Machine-learning estimates, not calculations

We ran surrogate HSE06 on S on the O site complexed with the Cr interstitial (S_O–Cr_i) in baddeleyite (zirconia) and found that its complex binding energy (> 0 is attractive) for S_O× + Cr_i× -> (S_O-Cr_i)× is 0.44 eV.
When Cu on the Ga site complexed with the K interstitial (Cu_Ga–K_i) in gallium nitride is calculated with ML-predicted HSE06, the complex binding energy (> 0 is attractive) for Fermi energy at mid-gap is 1.35 eV.
We ran estimated HSE06 on Mo on the Ge site complexed with a vacant Ge site (Mo_Ge–Va_Ge) in rutile germanium dioxide (No. 136) and found that its complex binding energy (> 0 is attractive) for Mo_Ge•• + Va_Ge′ -> (Mo_Ge-Va_Ge)• is 2.24 eV.
When diffusion of Si-site Ti via Si vacancies in fluorite-type cobalt disilicide is calculated with surrogate r2SCAN, the migration barrier is 1.96 eV.
We ran surrogate HSE06 on B on C's site next to Mg on Si's site in 4H-SiC (P63mc) (remark: shallow levels aren't counted) and found that its (-/2-) charge transition level above the VBM is 1.76 eV.
We ran estimated r2SCAN on diffusion of Si-site Bi via Si vacancies in silicon (q = -2) and found that its migration barrier is 1.78 eV.
When Mg on the Mo site complexed with Ti on the Mo site (Mg_Mo–Ti_Mo) in 2H-molybdenum disulfide (No. 194) is calculated with ML-HSE06 (remark: shallow levels aren't counted), the (0/-) charge transition level below the CBM is 1.41 eV.
When Fe on Hf's site next to Zr on Hf's site in monoclinic HfO2 (P21/c) is calculated with surrogate HSE06 (remark: shallow levels aren't counted), the (0/-) charge transition level above the VBM is 1.14 eV.
We ran surrogate HSE06 on diffusion of In-site Ta via In vacancies in bixbyite indium oxide (q = -3) and found that its migration barrier is 2.9 eV.
When diffusion of Ge-site Sb via Ge vacancies in germanium (q = -2) is calculated with estimated r2SCAN, the migration barrier is 0.94 eV.
We ran ML-predicted HSE06 on the H interstitial complexed with the Li interstitial (H_i–Li_i) in aluminum nitride and found that its complex binding energy (> 0 is attractive) for H_i• + Li_i• -> (H_i-Li_i)•• is -0.31 eV.
When diffusion of interstitial Cu in magnesium oxide (q = 0) is calculated with ML-predicted r2SCAN, the migration barrier is 0.32 eV.
We ran ML-predicted HSE06 on Ti on the Ga site complexed with W on the Ga site (Ti_Ga–W_Ga) in beta-gallium oxide (No. 12) and found that its complex binding energy (> 0 is attractive) for Fermi energy at mid-gap is -0.64 eV.
When As on the In site complexed with Hf on the Ga site (As_In–Hf_Ga) in IGZO (No. 10) (chemically ordered alloy) is calculated with ML-predicted HSE06, the complex binding energy (> 0 is attractive) for As_In× + Hf_Ga• -> (As_In-Hf_Ga)• is 0.31 eV.
When Ge on the Zr site complexed with W on the Hf site (Ge_Zr–W_Hf) in ordered Hf0.5Zr0.5O2 (No. 7) (chemically ordered alloy) is calculated with estimated HSE06, the complex binding energy (> 0 is attractive) for Ge_Zr′′ + W_Hf′′′ -> (Ge_Zr-W_Hf)′′′′′ is -0.47 eV.
When Si on the Ga site complexed with the Fe interstitial (Si_Ga–Fe_i) in gallium arsenide is calculated with ML-predicted HSE06, the complex binding energy (> 0 is attractive) for Si_Ga• + Fe_i• -> (Si_Ga-Fe_i)•• is -0.33 eV.